Machine-learning estimates, not calculations

Q: What does ML-HSE06 give for interstitial Li beside a Cu_i interstitial in silicon (remark: shallow levels aren't counted)?
A: The +1/0 charge-state transition energy above the VBM is 0.93 eV.

Q: What does ML-predicted HSE06 give for the nearest-neighbour pair of a single B atom replacing Zr and a single Re atom replacing Zr in HfZrO4 in Pc (an ordered alloy) (remark: shallow levels aren't counted)?
A: The ε(+3/+2) − E_V is 0.64 eV.